Mg38PtO40 in Cm, neutral Mg vacancy, Mg-rich
functional: ML-r2SCAN+U
formation enthalpy: 4.65 eV

Co2Si-type Ni2Ge
functional: ML-r2SCAN meta-GGA
shear modulus G: 47.7 GPa